Machine-learning estimates, not calculations

compound & method & interfacial work of separation [J m⁻²] \\
\hline
Cmcm TiSi2(021) on I4/mcm Nb5Si3(110) & surrogate r²SCAN+rVV10 & 3.76 \\